Q: What does ML-r2SCAN meta-GGA give for the Zr impurity in Al at T = 900 K?
A: The grain boundary segregation free energy is -0.42 eV.

Task: estimate the ML-r2SCAN meta-GGA result for B in Al at 550 K.
Answer: grain boundary segregation free energy -0.82 eV

Q: What does ML-r2SCAN meta-GGA give for the Tl impurity in Co at T = 650 K?
A: The grain boundary segregation free energy is -0.92 eV.

Task: estimate the ML-r2SCAN meta-GGA result for the Mo impurity in Ir at T = 550 K.
Answer: grain boundary segregation free energy -0.16 eV